{"formula": "Ca5Ge2N6", "sg": "C2/m", "case": "Fe on Ca's site, in the growth that favours it most", "xc": "ML-r²SCAN with HSE06 band edges", "remark": "further charges may be stable", "formation energy with the Fermi level at midgap [eV]": 1.5}
{"formula": "Ag2BaO7Ta2", "sg": "Imm2, No. 44", "xc": "ML-HSE06", "predicted band-gap energy [eV]": 3.0}
{"formula": "S3Sn2", "sg": "Pnma, No. 62", "case": "As_S center", "xc": "ML-r²SCAN+rVV10 with HSE06 band edges", "remark": "further charges may be stable", "acceptor ionization energy (0/-) [eV]": 0.3}
{"formula": "CaGa3Rh3Sc2", "sg": "P-1, No. 2", "xc": "ML-r2SCAN", "predicted band-gap energy [eV]": 0.0}
{"formula": "AcKO6Si2", "sg": "I4/mmm, No. 139", "xc": "ML-r2SCAN", "formation energy from the elements [eV per atom]": -3.1}
{"formula": "cubic Li(110)/cubic ZrO2(110), coincidence cell 2", "xc": "ML-r²SCAN+rVV10", "remark": "this method failed a lab check", "work of separation (WoS) [J m-2]": 1.6}
{"formula": "Si0.7Ba0.3O1.03N0.44 on GaN", "xc": "ML-r²SCAN with hybrid band edges", "remark": "a learned potential made the glass; this method failed a lab check", "conduction band offset (insulator relative to the semiconductor) [eV]": 2.4}
{"formula": "P41212 Ti5Si4(100) on I41/a HfGeO4(112)", "xc": "ML-r²SCAN+rVV10 with HSE06 band edges", "remark": "this method failed a lab check", "ΦBn [eV]": 1.9}
{"formula": "a-B-H-Si-O (23 at.% H, 7 at.% Si and 5 at.% O, balance B, density 2.503 g/cm³)", "xc": "ML-r²SCAN+rVV10", "remark": "a learned potential made the glass", "Young's modulus E [GPa]": 306}
{"formula": "Al2Cs2F2O3", "sg": "C2/m, No. 12", "xc": "ML-r2SCAN", "shear modulus μ [GPa]": 17}
{"formula": "I-42d AgInSe2(101) on F-43m SiGe(110)", "xc": "ML-r²SCAN+rVV10 with HSE06 band edges", "valence band offset (film relative to the substrate) [eV]": -0.7}
{"formula": "amorphous boron aluminum hafnium silicon oxide (B0.74Al0.14Hf0.09Si0.03O1.56)", "xc": "ML-r²SCAN with HSE06's shift", "remark": "a learned potential made the glass; this method failed a lab check", "predicted Tauc gap energy ET [eV]": 6.8}
{"formula": "NbC(100)/1L-phosphorene junction", "xc": "ML-r²SCAN+rVV10", "rigid work of separation [J m-2]": 0.9}
{"formula": "Mg3Pd2Sc3", "sg": "P-62m, No. 189", "xc": "ML-r2SCAN", "bulk elastic modulus [GPa]": 68}
{"formula": "ordered In0.25Ga0.75BiO3", "sg": "R32, No. 155", "xc": "ML-r²SCAN+rVV10, averaged at 300 K", "average hole effective mass [m_e]": 3.0}
{"formula": "Ba-doped W at 400 K", "xc": "ML-r2SCAN", "free energy change per solute atom on segregation from the bulk to grain boundaries [eV]": -3.1}
{"formula": "ZrSiS/1L-Bi2Se3 junction", "xc": "ML-r²SCAN+rVV10 with HSE06 band edges", "remark": "this method failed a lab check", "ΦBn [eV]": -0.5}
{"formula": "C2Ge2Zr3(10-12)", "sg": "P-3m1, No. 164", "xc": "ML-BEEF-vdW, on RPBE's structures", "E_ads of CH3 (BEEF-vdW) [eV]": 0.3}
{"formula": "I-42d ZnGeP2(100) on P4/nmm Ba2OTe(001)", "xc": "ML-r²SCAN+rVV10 with HSE06 band edges", "valence band offset (film relative to the substrate) [eV]": 0.5}
{"formula": "Al0.5625Ga0.4375As0.75P0.25/Ga0.6875Al0.3125As heterostructure, strained to Al0.8125Ga0.1875P (001)", "xc": "ML-HSE06 + spin-orbit coupling", "remark": "this method failed a lab check", "conduction band offset (second layer relative to the first layer) [eV]": 0.2}
{"formula": "orthorhombic SnWO4(010) grown on hexagonal Al5C3N(0001), coincidence cell 2", "xc": "ML-r²SCAN+rVV10 with HSE06 band edges", "valence band offset (film relative to the substrate) [eV]": -0.5}
{"formula": "CsCuMoS4", "sg": "I-4, No. 82", "xc": "ML-r²SCAN and r²SCAN+rVV10", "static dielectric constant": 7}
{"formula": "crystalline TaC gate electrode on HfSiO4, with 4.5 interfacial O atoms per nm²", "xc": "ML-r2SCAN", "remark": "a learned potential made the glass; this method failed a lab check", "eWF [eV]": 5.8}
{"formula": "Fm-3m GeTe(100) on P-3m1 SnS2(0001)", "xc": "ML-r²SCAN+rVV10 with HSE06 band edges", "valence band offset (film relative to the substrate) [eV]": 2.3}
{"formula": "InMgS4Sc(110)", "sg": "Imma, No. 74", "xc": "an ML model of the study of adsorption in HSE06+D4 (starting from r²SCAN's structures)", "HSE06-D4 adsorption energy of OH [eV]": 0.6}
{"formula": "Cd4MnSe5(11-21)", "sg": "P-62m, No. 189", "xc": "ML-r2SCAN", "VBM depth below vacuum [eV]": 5.7}
{"formula": "I4/mcm Ta5Si3(101) on Fm-3m YH2(111)", "xc": "ML-r²SCAN+rVV10", "remark": "this method failed a lab check", "work of separation (WoS) [J m-2]": 2.3}
{"formula": "Al3Sc(111)–YPO4(100) interface", "xc": "ML-r²SCAN+rVV10 with HSE06 band edges", "ΦBn [eV]": 3.0}
{"formula": "amorphous SiO2–HfO2 dielectric stack incorporating a layer of P–Na–O with cation fractions of 75% P and 25% Na", "xc": "ML-r2SCAN", "remark": "a learned potential made the glass; this method failed a lab check; the HfO2 is largely crystalline", "threshold voltage shift [V]": -0.83}
{"formula": "BGdO8V2", "sg": "Pmm2, No. 25", "xc": "ML-HSE06", "electronic part of the relative permittivity (εel)": 3.7}
{"formula": "GaH2K", "sg": "Cmcm, No. 63", "xc": "ML-HSE06", "electronic part of the relative permittivity (εel)": 4.9}
{"formula": "Cl18F10Mn4Ni3Pd3(10-11)", "sg": "R-3, No. 148", "case": "from the bulk band edges", "xc": "ML-r²SCAN+U", "VBM depth below vacuum [eV]": 7.4}